formula & space group & case & functional & result \\
\hline
orthorhombic Fe$_2$CoPd$_2$Se$_4$S$_4$ & Pmma & S vacancy diffusion, path: the easiest & ML-r2SCAN+rVV10 on a learned potential's paths & diffusion energy barrier 1.43 eV \\
rhombohedral SrCaCuAl intermetallic & R3m & Ca–Al antisite pair, charge: 0 & ML-r2SCAN+rVV10 & defect formation energy E$_{form}$ of a closely spaced antisite pair 1.30 eV \\